compound  theory  remark  electron barrier [eV]
1L Bi2Te3 contacted by TaC (100)  ML-r2SCAN+rVV10 with HSE06 band edges  this method failed a lab check  -0.88
1L PdSe2 contacted by NiAl (110)  ML-r2SCAN+rVV10 with HSE06 band edges  this method failed a lab check  1.02
1L h-BN contacted by RuAl (110)  ML-r2SCAN+rVV10 with HSE06 band edges  this method failed a lab check  3.05
1L TiS3 contacted by Ti2CCl2  ML-r2SCAN+rVV10 with HSE06 band edges  this method failed a lab check  0.33
1L PtTe2 contacted by Rh (110)  ML-r2SCAN+rVV10 with HSE06 band edges  this method failed a lab check  1.03
1L MoSi2N4 contacted by Ni (110)  ML-r2SCAN+rVV10 with HSE06 band edges  this method failed a lab check  0.00
1L GaTe contacted by Ni (100)  ML-r2SCAN+rVV10 with HSE06 band edges  this method failed a lab check  0.76
1L GaTe contacted by Sc (10-10)  ML-r2SCAN+rVV10 with HSE06 band edges  this method failed a lab check  1.24
1L h-BN contacted by Ta2Se  ML-r2SCAN+rVV10 with HSE06 band edges  this method failed a lab check  2.65
1L BiOI contacted by Re (0001)  ML-r2SCAN+rVV10 with HSE06 band edges  this method failed a lab check  -0.63
monolayer h-BN on TiS2  ML-r2SCAN+rVV10 with HSE06 band edges  this method failed a lab check  3.99
1L WSe2 contacted by NbSe2  ML-r2SCAN+rVV10 with HSE06 band edges  this method failed a lab check  1.85